Ti$_{2}$AlC$_{0.3}$N$_{0.7}$ exhibits an ML-estimated longitudinal sound speed of 8.8 km s⁻¹.